Machine-learning estimates, not calculations

| formula | space group | system | functional | result |
|---|---|---|---|---|
| bulk 2H-MoS2 | - | C on Mo's site next to Y on Mo's site | ML-estimated HSE06 | binding energy (positive if they attract) (C_Mo(-1) + Y_Mo(-2) → C_Mo–Y_Mo(-3)) 0.4 eV |
| rock-salt MgO | - | nearest-neighbor pair of substitutional hafnium on the magnesium sublattice and fluorine on the oxygen site | ML-HSE06 | Fermi-level-dependent binding energy at the valence band's top -1.14 eV |
| monoclinic ZrO2 | - | Ca_Zr-Cu_i pair | ML-estimated HSE06 | binding energy of the neutral pair 5.79 eV |
| θ-Al2O3 | - | Si_O substitution paired with W replacing an Al atom | ML-predicted HSE06 | defect-pair binding energy for Si_O(0) + W_Al(+2) → Si_O–W_Al(+2) 1.84 eV |
| bixbyite In2O3 | - | Li replacing an In atom paired with a Ti atom occupying an In site | ML-HSE06 | binding energy for E_F pinned at the host's own trapped hole's level 0.04 eV |
| β-Ga2O3 | - | 1NN complex of a single Na atom replacing Ga with one N atom in place of a host O atom | ML-estimated HSE06 | complex binding energy for total charge +3 3.72 eV |
| α-SnO | P4/nmm | Lu on the Sn sublattice as a nearest neighbour of a single H interstitial | ML-HSE06 | binding energy (positive if they attract) (Lu_Sn(-1) + H_i(+1) → Lu_Sn–H_i(0)) 0.48 eV |
| HfZrO4 | Pc | Fe replacing a Hf atom next to W in place of one Zr atom, an ordered alloy | ML-predicted HSE06 | fixed-charge binding energy for Fe_Hf(-1) + W_Zr(+2) → Fe_Hf–W_Zr(+1) 0.47 eV |